Machine-learning estimates, not calculations

cubic tantalum monocarbide (space group Fm-3m, no. 225), migration of the Br(Ta)–v(Ta) pair, rock-salt / ML-estimated DFT-r2SCAN / migration barrier 4.58 eV
monoclinic HZO (space group Pc, no. 7), manganese interstitial migration, ordered ferroelectric, q = +4 / ML-predicted DFT-r2SCAN / migration barrier 2.49 eV
orthorhombic titanium disilicide (space group Fddd, no. 70), migration of the Ru(Si)–v(Si) pair, C54 / ML-DFT-r2SCAN / migration barrier 1.43 eV
cubic indium(III) phosphide (space group F-43m, no. 216), hydrogen interstitial migration, zinc-blende, q = -1 / ML-estimated DFT-HSE06 / migration barrier 1.15 eV
hexagonal silicon carbide (space group P63mc, no. 186), migration of the W(C)–v(C) pair, 4H, q = -1 / ML-estimated DFT-HSE06 / migration barrier 3.93 eV
hexagonal aluminum nitride (space group P63mc, no. 186), carbon interstitial migration, wurtzite, q = 0 / ML-predicted DFT-HSE06 / migration barrier 1.91 eV
rhombohedral lanthanum aluminum oxide (space group R-3c, no. 167), tin interstitial migration, rhombohedral, q = +4 / estimated DFT-r2SCAN / migration barrier 2.06 eV
cubic gallium(III) phosphide (space group F-43m, no. 216), germanium interstitial migration, zinc-blende, q = +4 / ML-estimated DFT-HSE06 / migration barrier 1.94 eV
tetragonal stannous oxide (space group P4/nmm, no. 129), germanium interstitial migration, tetragonal, q = +4 / ML-estimated DFT-HSE06 / migration barrier 1.19 eV
cubic zinc(II) selenide (space group F-43m, no. 216), tellurium interstitial migration, zinc-blende, q = +2 / ML-predicted DFT-HSE06 / migration barrier 1.07 eV
cubic indium sesquioxide (space group Ia-3, no. 206), aluminum interstitial migration, bixbyite, q = +1 / estimated DFT-r2SCAN / migration barrier 1.41 eV
cubic zinc(II) sulfide (space group F-43m, no. 216), aluminum interstitial migration, zinc-blende, q = +1 / ML-estimated DFT-r2SCAN / migration barrier 1.1 eV
cubic silicon (space group Fd-3m, no. 227), ruthenium interstitial migration, diamond-cubic, q = +2 / ML-DFT-HSE06 / migration barrier 1.3 eV
cubic gallium(III) arsenide (space group F-43m, no. 216), tantalum interstitial migration, zinc-blende, q = +1 / surrogate DFT-r2SCAN / migration barrier 1.65 eV
hexagonal beryllia (space group P63mc, no. 186), migration of the P(Be)–v(Be) pair, wurtzite, q = +1 / estimated DFT-r2SCAN / migration barrier 3.16 eV
cubic yttrium(III) oxide (space group Ia-3, no. 206), migration of the Cd(Y)–v(Y) pair, bixbyite, q = -4 / estimated DFT-r2SCAN / migration barrier 2.33 eV
Y3Al5O12 (space group Ia-3d), Cl migration by the vacancy mechanism, garnet, on O's site, paired with a vacancy of O, charge +1 / estimated DFT-r2SCAN / migration barrier 3.53 eV
La2O3 (space group P-3m1), P migration by the interstitial mechanism, hexagonal, charge +1 / surrogate DFT-HSE06 / migration barrier 1.34 eV
hexagonal zinc(II) oxide (space group P63mc, no. 186), tin interstitial migration, wurtzite, q = 0 / surrogate DFT-HSE06 / migration barrier 0.87 eV
monoclinic hafnium dioxide (space group P21/c, no. 14), vanadium interstitial migration, monoclinic, q = +5 / estimated DFT-HSE06 / migration barrier 2.14 eV
cubic zinc telluride (space group F-43m, no. 216), palladium interstitial migration, zinc-blende, q = 0 / surrogate DFT-HSE06 / migration barrier 0.45 eV
SiGe (space group F-43m), Ni migration by the interstitial mechanism, ordered zinc-blende, charge 0 / surrogate DFT-r2SCAN / migration barrier 0.44 eV
hexagonal tungsten disulphide (space group P63/mmc, no. 194), antimony interstitial migration, bulk 2H, q = +3 / ML-predicted DFT-r2SCAN / migration barrier 1.5 eV
tetragonal zirconium oxide (space group P42/nmc, no. 137), tin interstitial migration, tetragonal, q = +4 / ML-DFT-r2SCAN / migration barrier 2.51 eV